Learned estimates of DFT results for possibly hypothetical materials

AsAuMg in F-43m, no. 216 was studied in ML-DFT-r2SCAN, where its energy of formation equals -0.41 eV per atom.

The (10-11) surface of BaRuO3 in R-3m was studied in ML-RPBE, where its adsorption energy of CO by RPBE equals -1.91 eV.

CsO6TaW in Imma, no. 74 was studied in ML-DFT-r2SCAN, where its energy of formation equals -2.73 eV per atom.

Within ML-DFT-r2SCAN, the (10-1) O6Ta2Y surface in C2/m, no. 12 is found to have a surface energy of 0.95 J/m².

Within ML-DFT-r2SCAN, the (Sr_Mg + Mg_Sr) defect complex in As2Mg2Sr in P-3m1, no. 164 (charge: 0) is found to have an energy to exchange two nearby atoms of 2.70 eV.

Within ML-RPBE, the (10-10) AsLa surface in P63/mmc, no. 194 is found to have an adsorption energy of OH by RPBE of -0.78 eV.

Within ML-r²SCAN+rVV10, C3H3F3LiNO3Te in P21/c, no. 14 is found to have a mean electron mass of 6.2 electron masses.

A hydrogen interstitial defect in orthorhombic Ag8S6Si was studied in ML-r²SCAN with HSE06 band edges (remark: further charges may be stable), where its transition level above valence band (+1/0) equals 1.60 eV.

the (11-20) BeCd4Te5 surface in R3m, no. 160 was studied in ML-DFT-r2SCAN, where its surface energy equals 0.25 J/m².

Within ML-r²SCAN+rVV10, Nb3O16Pm3Te2 in C2/m, no. 12 is found to have a shear modulus of 55 GPa.

Within ML-r²SCAN+rVV10, Pbam Ru5Si3(010) on Fm-3m TaN(100) (remark: this method failed a lab check) is found to have a work of separation of 3.36 J/m².

Within ML-r²SCAN with HSE06 band edges, a Pt5Ga3/Ga2AsP(110) Schottky contact (remark: this method failed a lab check) is found to have an electron barrier of 1.15 eV.